Estimates for ideal, clean interfaces

compound	method	remark	work of separation per unit area [J/m²]
orthorhombic SrBi2Ta2O9(100)/orthorhombic Bi2SiO5(100) stack	estimated r²SCAN+rVV10	-	2.79
F-43m CdTe(110) on F-43m BN(100)	estimated r²SCAN+rVV10	-	0.63
orthorhombic PdGe(101)/cubic YN(100) stack	estimated r²SCAN+rVV10	this method failed a lab check: work of separation	1.48
trigonal Co2AlSi2(11-20)/cubic LuPd(110) stack	estimated r²SCAN+rVV10	-	3.26